ML estimates for possibly hypothetical materials (not first-principles results):

When monoclinic NaTlCl4 in C2/m, monoclinic is calculated with ML-r²SCAN+rVV10, the hole effective mass mp* is 2.93 m₀.

When tetragonal Rb2BaTa2O7 in I4/mmm, tetragonal is calculated with ML-r2SCAN, the hole effective mass mp* is 3.8 m₀.